Formula; Symmetry; Case; Functional; Remark; Result
AgMg2AlTe4; I-42m; Ho on Ag's site, in the growth that favours it most; ML-r²SCAN+rVV10 with HSE06 band edges; further charges may be stable; formation energy in the -1 charge state with the Fermi level at the valence band maximum 6.13 eV
GdO(O2); Cmc21; -; ML-r2SCAN; -; phonon band centre 342 1/cm
Sc2AgOsO6; Cm; -; ML-r2SCAN; -; optical reflectivity at photon energies below E_g 0.197
Te2SO7; Pmn21; F on the Te site; ML-HSE06; further charges may be stable; donor level (+/0) below E_c 3.72 eV
Y5PtPb4; P4/mmm; -; ML-r2SCAN; -; ρλ along the worst axis 43.3 ×10⁻¹⁶ Ω m²
Cr2Se3Al; Cmmm; -; ML-r2SCAN; -; largest atom-resolved magnetic moment 3.63 μ_B
CrCuTe2; P-3m1; -; ML-r2SCAN; -; total magnetic moment per atom 0.000 μ_B/atom
TaB(010) (Cmcm) on top of Cu2GeS3(010) (Cc); -; -; ML-r²SCAN+rVV10; -; interface dipole -0.45 eV
YNiRh; Pnma; -; ML-r2SCAN; -; density ρ 8.22 g cm⁻³
Hg8Ir8O27; P-6m2; -; ML-r2SCAN; -; total magnetic moment per atom 0.001 μ_B/atom
AlCuPd3F18; C2; -; ML-r2SCAN; -; Debye temperature Θ_D based on the mean phonon frequency ⟨ω⟩ 617 K
YGaO3; P4122; -; ML-r2SCAN; -; vibrational frequency with the highest IR intensity 358 1/cm